# Properties predicted by machine learning for materials that may not exist

ML-r2SCAN+rVV10 run on Ba3MgZrAs4 [P42/nmc], 300 K finished: frequency below which heat is carried (50%) = 33.6 cm-1